- 1L-GaTe on an Ag(100) electrode: ML-r²SCAN+rVV10 unrelaxed work of separation W_sep 0.6 J/m²
- a-HfO₂–crystalline VWC₂ interface, interfacial oxygen 2 nm⁻²: ML-r²SCAN (remark: a learned potential made the glass; this method failed a lab check) effective gate work function φ_m,eff 5.1 eV
- Pb(111)/Sr-terminated SrSnO₃(010) (orthorhombic perovskite structure): ML-r²SCAN+rVV10 with HSE06 band edges barrier height Φ_Bn 0.6 eV
- a-Si-B-O-N (cation ratio Si:B = 71:29, N/(N+O) = 0.95): ML-r²SCAN (remark: a learned potential made the glass) static dielectric constant 8
- Cs₆Ba₄TeSe₁₈ (#9): ML-HSE06 estimated energy band gap 1.8 eV
- MgV4Se8 (C2): ML-r²SCAN (remark: without LO-TO splitting) highest optical phonon frequency at Γ 323 1/cm
- 1L-α-In₂Se₃ (tetrahedral In down) on a VTe₂ electrode: ML-r²SCAN+rVV10 with HSE06 band edges (remark: this method failed a lab check) barrier height Φ_Bn 0.9 eV
- a-Zn₀.₅₇In₀.₂₃Zr₀.₁₂Ga₀.₀₈Ox: ML-r²SCAN+rVV10 (remark: a learned potential made the glass) formation energy E_f -2.0 eV atom⁻¹